Approximate values from a learned model for materials that may not exist:

With ML-r2SCAN+rVV10, we obtain for BiMn6Rb3 (Pbam) a bulk elastic modulus of 19.4 GPa.
Calculations on Fe(110) on YB6(111) (calcium hexaboride structure) with ML-r2SCAN+rVV10 (remark: this method failed a lab check) yield an ideal work of separation (W_sep) of 3.11 J m-2.
With ML-r²SCAN, we obtain for AuCu3Ga2(0001) (R-3m) a WF of 4.58 eV.
With ML-r²SCAN, we obtain for the (103) surface of FeNi5Sb (P4/mmm) an E_ad of F using r²SCAN of -0.93 eV.
Calculations on I-42d CdSnP2(110) on Pnma ScAlO3(100) with ML-r2SCAN+rVV10 with HSE06 band edges yield a VBO (film relative to the substrate) of 3.05 eV.
With ML-r²SCAN, we obtain for the (100) surface of Mo3Ge2 (Cmcm) a surface energy σ of 1.67 J m-2.
With ML-r2SCAN+rVV10, we obtain for bixbyite Lu2O3 (100) deposited on orthorhombic Ag2SO4 (111) (remark: this method failed a lab check) a separation work of 1.70 J m-2.
With ML-r²SCAN, we obtain for BBe2F2KO3(0001) (R32) an IP of 6.25 eV.
With ML-r2SCAN+rVV10, we obtain for CY(111) (Cmcm) a WF of 2.94 eV.
With ML-r²SCAN, we obtain for Cs4FeO6Sb (C2) (evaluated at temperature T = 300 K) a lattice thermal conductivity κ_pure of isotopically pure material of 1.09 W/m-K.
Calculations on amorphous Y80Si20 oxide with ML-r2SCAN+rVV10 (remark: a learned potential made the glass) yield a formation energy relative to the pure elements of -3.69 eV/atom.
With ML-HSE06, we obtain for Ga2O5Si(100) (Cmc2_1) (from the bulk band edges) an IP of 9.01 eV.